A fitted model's guesses for known or invented materials (not simulated directly).

According to ML-DFT (r2SCAN), trigonal Ni7GeSi2 [P-3m1, trigonal] has a compression modulus of 212 GPa.
At the ML-r2SCAN+rVV10 level, amorphous Ge24S76 (remark: a learned potential made the glass) shows a density of 2.47 g cm⁻³.
At the ML-r2SCAN+rVV10 level, a (101) slab of monoclinic Sr3Al2N4 [C2/c, monoclinic] shows a surface energy of 1.13 J m-2.
At the ML-r2SCAN+U+rVV10 level, triclinic Al6Cu7Ag7As7O38 [P-1, triclinic] shows a formation enthalpy of -1.55 eV per atom.